Properties predicted by machine learning for known or invented materials (not first-principles results):

With ML-HSE06, we obtain for orthorhombic Ge3 Pb1 Se4 in Pmn2$_{1}$ a predicted least direct gap of 1.43 eV. Calculations on SrCa3Mg4S4O12 in Pna21 with ML-r2SCAN yield a predicted least direct gap of 3.82 eV. Calculations on monoclinic KTbP$_{2}$O$_{7}$·2H$_{2}$O in P2$_{1}$/c with ML-r2SCAN (remark: 4f levels left out) yield a predicted least direct gap of 6.14 eV. With ML-HSE06, we obtain for SrSe3 in Aea2 a predicted least direct gap of 1.27 eV. With ML-r2SCAN+rVV10, we obtain for monoclinic Ag4 Ba3 Ca2 S12 Sn3 in P2$_{1}$ a predicted least direct gap of 1.68 eV. Calculations on triclinic Nb11 O52 Re7 in P1 with ML-r2SCAN yield a predicted least direct gap of 2.18 eV. Calculations on HgGa4P4O in Fmmm with ML-r2SCAN yield a predicted least direct gap of 1.06 eV. Calculations on tetragonal Co1 Na1 O4 Ti1 in P4$_{1}$22 with ML-HSE06 yield a predicted least direct gap of 3.98 eV. Calculations on triclinic Ge2 O13 Pb4 Sb2 in P1 with ML-HSE06 yield a predicted least direct gap of 3.11 eV. With ML-r2SCAN+rVV10, we obtain for In31HfTe16S32 in P1 a predicted least direct gap of 0.53 eV. With ML-r2SCAN+rVV10, we obtain for SnCl2 in Pnma a predicted least direct gap of 3.44 eV. Calculations on orthorhombic Cu1 F6 K1 Tl1 in Pnma with ML-r2SCAN+U yield a predicted least direct gap of 1.98 eV. With ML-r2SCAN+U, we obtain for hexagonal As2 Ba1 Ga4 O12 in P6$_{3}$/mmc a predicted least direct gap of 3.37 eV. With ML-HSE06, we obtain for tetragonal Fe1 O6 Ru1 Y1 in P4$_{2}$nm a predicted least direct gap of 1.13 eV. Calculations on Bi4O4ICl3 in P4mm with ML-r2SCAN+rVV10 yield a predicted least direct gap of 2.34 eV. With ML-r2SCAN+U, we obtain for rhombohedral As2 Ca1 Fe4 O12 in R3m a predicted least direct gap of 2.38 eV. With ML-HSE06, we obtain for hexagonal Ag1 As2 K3 Rb2 in P6$_{3}$/mmc a predicted least direct gap of 1.06 eV. Calculations on trigonal Ac3 Al2 Fe1 O9 in P$\bar{3}$m1 with ML-r2SCAN+U yield a predicted least direct gap of 2.76 eV. With ML-PBEsol, we obtain for orthorhombic Cu4 Mg1 O3 in Cmme a predicted least direct gap of 0.53 eV. Calculations on triclinic Bi12 Fr18 Mg1 O31 W1 in P$\bar{1}$ with ML-HSE06 yield a predicted least direct gap of 3.56 eV. With ML-HSE06, we obtain for tetragonal Ag1 Rb2 S4 Sb1 in I$\bar{4}$2m a predicted least direct gap of 2.75 eV. Calculations on orthorhombic Ni2 O3 Sr1 in Pmm2 with ML-r2SCAN yield a predicted least direct gap of 0.86 eV. Calculations on TlTi2O5 in Pmmn with ML-HSE06 yield a predicted least direct gap of 2.14 eV. Calculations on PuZn3SnS2Cl10 in C2/m with ML-HSE06 yield a predicted least direct gap of 1.90 eV. Calculations on rhombohedral sodium yttrium sulfide in R$\bar{3}$m with ML-r2SCAN yield a predicted least direct gap of 3.57 eV. With ML-r2SCAN+U+rVV10, we obtain for monoclinic Ga1 I4 Ru1 in C2/m a predicted least direct gap of 0.49 eV. With ML-r2SCAN, we obtain for orthorhombic Cd2 Ge3 O28 Sn9 Zn2 in Cmmm a predicted least direct gap of 1.44 eV. With ML-r2SCAN, we obtain for Ag3GaTiO5 in C2/c a predicted least direct gap of 1.43 eV. Calculations on tetragonal thallium hexafluorophosphate in P4$_{2}$/mcm with ML-r2SCAN yield a predicted least direct gap of 6.25 eV. With ML-r2SCAN, we obtain for monoclinic Cu3 P1 S2 Se2 in C2 a predicted least direct gap of 0.79 eV. With ML-HSE06, we obtain for cubic BYNO in F$\bar{4}$3m a predicted least direct gap of 4.52 eV. Calculations on rhombohedral lithium peroxide in R$\bar{3}$m with ML-r2SCAN+rVV10 yield a predicted least direct gap of 2.94 eV.